Surrogate-model predictions for real and hypothetical materials (not simulated directly).

According to ML-r²SCAN, a neutral vacant Br site (VBr) in C11H11BrO2S in No. 9 (Br-rich regime) has an energy of formation of 2.0 eV.

At the ML-r²SCAN level, the a-HfO2/Ta3Mg interface (remark: a learned potential made the glass) shows a work per unit area to separate the interface without relaxation of 2.4 J m⁻².